Surrogate-model predictions

zinc-blende Si0.5Ge0.5 in F-43m, beryllium interstitial complexed with an oxygen atom occupying a silicon lattice site, long-range-ordered alloy by ML-hybrid DFT (HSE06) → binding energy (positive if they attract) (Fermi level at the valence band's top) 0.73 eV
Si-I, substitutional tin complexed with substitutional chromium by ML-hybrid DFT (HSE06) → binding energy (positive if they attract) (Fermi level at mid-gap) 0.18 eV
α-quartz SiO2 in P3_221, scandium atom occupying a silicon lattice site complexed with a lutetium atom occupying a silicon lattice site by estimated hybrid DFT (HSE06) → binding energy (positive if they attract) (Fermi level at the valence band's top) 1.02 eV
polar orthorhombic HfO2, diffusion of interstitial indium, q=+1 by ML-hybrid DFT (HSE06) → migration barrier 1.65 eV